compound & space group & method & Drude plasma energy ħΩ_p [eV] \\
\hline
Al$_6$NiPd$_3$Ta$_4$Zr$_2$ & No. 123 & ML-DFT (r2SCAN) & 3.3 \\
Ca$_6$CuRa$_2$Zn$_3$ & No. 12 & ML-DFT (r2SCAN) & 2.4 \\
AsCTi$_3$ & No. 63 & ML-DFT (r2SCAN) & 3.1 \\
Rh$_3$Ti$_2$ & No. 139 & ML-DFT (r2SCAN) & 3.8 \\
NiPd$_4$Zn$_3$ & No. 123 & ML-DFT (r2SCAN) & 4.5 \\
AsBa$_2$Mn$_3$P & No. 188 & ML-r2SCAN+rVV10 & 1.2 \\
ordered Sr$_{0.05}$Ca$_{0.95}$ & No. 123 & ML-DFT (r2SCAN) & 3.6 \\
IrTaY$_{14}$ & No. 4 & ML-DFT (r2SCAN) & 1.2 \\
GaYZn$_2$ & No. 62 & ML-DFT (r2SCAN) & 2.6 \\
Al$_3$Ir$_2$PdZr$_3$ & No. 189 & ML-DFT (r2SCAN) & 3.6 \\
CoCuIrZr & No. 216 & ML-DFT (r2SCAN) & 3.4 \\
AcHf$_2$N$_4$Pa & No. 166 & ML-DFT (r2SCAN) & 4.0 \\
Ag$_2$Ga$_3$IrY$_3$ & No. 189 & ML-DFT (r2SCAN) & 3.6 \\
Pd$_3$Pt$_2$Sr & No. 191 & ML-DFT (r2SCAN) & 4.7 \\
Zr8Al3 & P-1 & ML-DFT (r2SCAN) & 2.1 \\
Cu$_2$LaZn & No. 28 & ML-DFT (r2SCAN) & 3.9 \\
TiBi2 & Pnnm & ML-r2SCAN+rVV10 & 1.4 \\
CdTc$_2$Ti$_3$ & No. 215 & ML-DFT (r2SCAN) & 3.7 \\
La5Rh2Ga & I4/mcm & ML-DFT (r2SCAN) & 2.3 \\
Co$_3$Ga & No. 51 & ML-DFT (r2SCAN) & 5.4 \\
CaYZn$_3$ & No. 63 & ML-DFT (r2SCAN) & 3.9 \\
Y5Sc4Ir4 & P2/m & ML-DFT (r2SCAN) & 1.9 \\
Y3Mg4Ga2Rh5 & I-42d & ML-DFT (r2SCAN) & 2.9 \\
AlGd$_2$Ir$_2$Nb$_4$Ti$_6$ & No. 59 & ML-DFT (r2SCAN) & 2.6 \\